Wherever a method is named below, the value is a machine-learned estimate of what it would give, not a calculation or measurement. Some random noise has been added.

The entry for Sb on a host lattice site at the CuS₂/Si(110) interface (remark: an idealized interface) records the ML-estimated DFT-r2SCAN interfacial segregation energy (energy at the preferred interface site, taking the semiconductor interior as zero) as -0.5 eV.
Applied to the Hf_i defect at the Ge(001) face beneath a layer of Y₃Si₅ (remark: an idealized interface), ML-estimated DFT-r2SCAN gives the segregation energy (negative when the best interface site is more stable than a site inside the semiconductor) as about -1.8 eV.
We report the ML-estimated DFT-r2SCAN segregation energy (dopant energy at the best interface site minus that inside the semiconductor) for interstitial O at the boundary between Si(001) and a film of a-HfO₂ (remark: an idealized interface; a learned potential made the glass) as -0.56 eV.
Based on ML-estimated DFT-r2SCAN, the segregation energy (energy change on moving the dopant from inside the semiconductor to its most stable interface site) for PdCoO₂ on Si(111) with the Zn interstitial at the interface (remark: an idealized interface) is estimated at -2.11 eV.
Turning to the Al interstitial placed at the Hf₂Si-on-Ge(001) interface (remark: an idealized interface), the ML-estimated DFT-r2SCAN dopant segregation energy amounts to -2.81 eV.
We consider Zr at an interstitial site at the interface of TaGe₂ on Si(110) (remark: an idealized interface), for which the ML-estimated DFT-r2SCAN interfacial dopant segregation energy is -3.06 eV.
Result for an extra Zn atom between lattice sites at the plane of contact between MoAl₅ (relaxed from COD 1522874) and Ge(111) (remark: an idealized interface), ML-estimated DFT-r2SCAN level, segregation energy (final minus initial energy as the dopant leaves the semiconductor interior for the best interface site): -2.2 eV.
Entry for a single Cl interstitial at the interface between Gd and SiGe(110) (remark: an idealized interface): ML-estimated DFT-r2SCAN segregation energy (dopant energy at the best interface site minus that inside the semiconductor) = -8.4 eV.
The ML-estimated DFT-r2SCAN prediction for the solute segregation energy (energy with the dopant at its preferred interface site less that with it in the semiconductor) of a single vanadium interstitial at the interface between CaGe and Si(110) (remark: an idealized interface) is -1.03 eV.
Within the ML-estimated DFT-r2SCAN approximation, the segregation energy (minimum dopant energy over interface sites minus its energy within the semiconductor) for Cr at an interstitial site where Li meets Ge(111) (remark: an idealized interface) takes the value -1.4 eV.
If you need the segregation energy (negative when the best interface site is more stable than a site inside the semiconductor) for the Al interstitial at the interface between LaGe (relaxed from COD 7222537) and Si(110) (remark: an idealized interface), ML-estimated DFT-r2SCAN gives about -2.25 eV.
